melt-quenched amorphous La15.1Si13.1Ba11.5O60.3 / ML-r²SCAN with HSE06's shift (remark: a learned potential made the glass; this method failed a lab check) / predicted Tauc gap 5.5 eV